Surrogate-model predictions for known or invented materials.

- Y4Zn10SnPt (space group I4/mmm, #139): ML-DFT (PBEsol) bulk resistivity at room temperature 44 uOhm cm
- HfSc3Al44Ga8Co4 (space group P-31m, #162): ML-r2SCAN meta-GGA bulk resistivity at room temperature 25 uOhm cm
- Ca2ScPd7P3 (space group I-4m2, #119): ML-r2SCAN meta-GGA bulk resistivity at room temperature 38 uOhm cm
- MnNi2AuN (space group Immm, #71): ML-PBEsol with spin–orbit coupling bulk resistivity at room temperature 37 uOhm cm
- Ge4Pd3 (space group I4/mmm, #139): ML-DFT (PBEsol) bulk resistivity at room temperature 22 uOhm cm
- BaAs2 (space group P6/mmm, #191): ML-r2SCAN meta-GGA bulk resistivity at room temperature 77 uOhm cm
- La2RhAgC (space group P4/mmm, #123): ML-r2SCAN meta-GGA bulk resistivity at room temperature 24 uOhm cm
- ScPd2Sn (space group Fm-3m, #225): ML-PBEsol with spin–orbit coupling bulk resistivity at room temperature 51 uOhm cm
- CaLaAgAu (space group F-43m, #216): ML-r2SCAN meta-GGA bulk resistivity at room temperature 30 uOhm cm
- Zr2Pd (space group I4/mcm, #140): ML-PBEsol with spin–orbit coupling bulk resistivity at room temperature 115 uOhm cm
- UGa2Mg (space group Fm-3m, #225): ML-DFT (PBEsol) bulk resistivity at room temperature 33 uOhm cm
- HfTaBiPtSe5 (space group P-62m, #189): ML-PBEsol with spin–orbit coupling bulk resistivity at room temperature 97 uOhm cm
- Mg21Nb4Cu7 (space group P1, #1): ML-r2SCAN meta-GGA bulk resistivity at room temperature 50 uOhm cm
- Sc2PtCu (space group Fm-3m): ML-r2SCAN meta-GGA bulk resistivity at room temperature 17 uOhm cm
- Zr2Au5Mo (space group Pbam, #55): ML-r2SCAN meta-GGA bulk resistivity at room temperature 43 uOhm cm
- Pt2B (space group Cmcm, #63): ML-r2SCAN meta-GGA bulk resistivity at room temperature 12 uOhm cm